Surrogate-model predictions for real and hypothetical materials (not calculations):

When niobium phosphide (101) grown on SrSi₆N₈ (100) is calculated with ML-r2SCAN+rVV10 (remark: this method failed a lab check), the work of separation (WoS) is 2.42 J m-2. When C₁₁H₁₂F₆ in P-1 is calculated with ML-r2SCAN+rVV10, the shear elastic modulus is 5.2 GPa.